This document contains no calculations or measurements, only machine-learned estimates of what each named method would give. Some random noise has been added.

The bulk-to-interface transfer energy (dopant energy at the best interface site minus that in the semiconductor) for the Er/SiGe(100) heterointerface hosting a single sulfur atom replacing Si (remark: an idealized interface), according to estimated r²SCAN, is -5.5 eV.
The estimated r²SCAN result for the segregation energy of indium at a site normally held by Ge in the interfacial region of ZrSi2/Ge(100) (remark: an idealized interface) is -0.9 eV.
Entry for the Ta–Co complex (Ta_i–Co_Ge) in diamond-cubic Ge (Fd-3m): estimated HSE06 binding energy of the complex for neutral defects (energy cost of separating the pair) = 2.49 eV.
We consider interstitial boron at the junction of NbSi2 and Ge(110) (remark: an idealized interface), for which the estimated r²SCAN best-site segregation energy (interface minus semiconductor interior) is -3.5 eV.
The estimated HSE06 prediction for the capture energy (drop in energy on adding one neutral interstitial to the neutral cluster) of a monovacancy with two Be substituted in its first shell in α-germanium with one hafnium atom in an interstitial position attached is 3.4 eV.
With exchange and correlation described by estimated HSE06, the pairing energy for neutral defects (isolated defects minus complex) for the fluorine–lanthanum complex (F_{i}–La_{Si}) in zinc-blende Si0.5Ge0.5 (F-43m, alloy in an ordered configuration) is 1.7 eV.
System: a nearest-neighbor Br_N–Agᵢ pair in h-boron nitride (P6₃/mmc, hexagonal); functional: estimated HSE06; binding energy of the complex for neutral defects (positive if bound): about 1.99 eV.
If estimated HSE06 is used for As on O's site next to Te on O's site in cubic Sc2O3 (Ia-3), the resulting complex binding energy (positive = bound) for neutral pair from neutral constituents is about 1.2 eV.
Estimated r²SCAN predicts the work of adhesion (energy per area to part the interface into relaxed surfaces, leaving the impurity where the energy is lower) for W(110) on YF3(001) with carbon at 0.67 monolayer coverage trapped beneath the film (remark: not checked against measurements) to be 0.69 J/m².
Estimated HSE06 pair stabilization energy (energy saved by combining two neutral defects into a neutral complex) for a single lithium atom replacing Mo with one cobalt atom adsorbed on the sheet as its nearest neighbour in 1L MoSe2: about 3.0 eV.
The estimated HSE06 result for the E_b (positive means attraction) for neutral pair from neutral constituents of Sr on Ge's site next to interstitial Nb in diamond-cubic Ge (Fd-3m) is 2.3 eV.
For interstitial chlorine where GdSi2 (ThSi2 type) meets Ge(100) (remark: an idealized interface), we find the estimated r²SCAN interfacial segregation energy (energy at the preferred interface site, taking the semiconductor interior as zero) to be about -5.41 eV.
In the case of the amorphous Ga0.9Al0.1O1.5/Si(100) heterointerface hosting interstitial molybdenum (remark: an idealized interface; a learned potential made the glass), the best-site segregation energy from estimated r²SCAN is 0.19 eV.
Result for As on Ge's site next to Pd on Ge's site in zinc-blende SiGe (F-43m, an ordered alloy), estimated HSE06 level, complex binding energy (neutral defects, energy cost of separating the pair): 1.4 eV.
For reference, the estimated HSE06 binding energy of the complex (neutral pair from neutral constituents, positive = bound) for the F-Fe pair (Fᵢ–Feᵢ) in ceria (CeO₂) (Fm-3m) is 2.6 eV.
The estimated HSE06 data give the total neutral-cluster binding energy for a dopant-vacancy complex of composition GaSe2V in Si as 6.80 eV.
If estimated HSE06 is used for a Sc–Zn defect pair (Sc_Al–Zn_i) in alpha-Al2O3 (R-3c, no. 167), the resulting binding energy (positive if they attract) (between neutral defects) is 0.7 eV.
